monoclinic Mg2HfAu3 (Cm) by ML-r2SCAN meta-GGA => estimated band gap with SOC 0.0 eV
hexagonal RbCaP3O9 (P-6c2) by ML-r2SCAN meta-GGA => longitudinal piezoelectric g constant maximised over direction 22 mV m/N
tetragonal Hf3Sb2Te7O22 (P42/mbc) by ML-r2SCAN meta-GGA => sound velocity vT (shear mode) 2.4 km/s
NaSnSb (P63mc), at 300 K by ML-r²SCAN+rVV10 => lattice thermal conductivity (kL) 1.8 W/(m·K)